Machine-learning estimates, not calculations

[ML-predicted HSE06 hybrid DFT] zinc-blende AlAs in F-43m, Co at an interstitial site neighboring a Sb dopant on an Al site (remark: shallow levels aren't counted): transition level ε(+/2+) measured from the VBM = 0.74 eV